# Values estimated by a neural network for known or invented materials (not calculations)

## Ag7AlHf9Si5Sr2 in #65
ML-DFT-r2SCAN results
energy of formation: -0.44 eV per atom

## Ca0.5Pb0.5SnO3–LaScO3 heterointerface, pseudomorphic on KTaO3(001)
an ML model of a dielectric-dependent hybrid + SOC results
remark: this method failed a lab check
electron barrier from the first layer into the second: 2.07 eV

## YAu/AlAs (001) metal-semiconductor junction
ML-DFT-r2SCAN results
interface energy: -0.16 J/m²

## BaF6Ge in #166, nickel replacing germanium (NiGe)
ML-DD-RSH-CAM results
remark: further charges may be stable
transition level above valence band (0/-1): 4.52 eV

## NiAl (110)/BaO (110) interface
ML-r2SCAN+rVV10 with HSE06 band edges results
electron barrier: 0.31 eV

## Ni4P2Zn in #136, (211) surface
ML-DFT-r2SCAN results
adsorption energy of H by r2SCAN: -0.55 eV

## glassy Al0.52Sr0.32Ga0.16O1.34
an ML model of a learned potential results
density: 3.60 g/cm³

## non-crystalline Ca0.74Ti0.18Cu0.08
ML-DFT-r2SCAN results
remark: a learned potential made the glass
formation energy: 0.15 eV/atom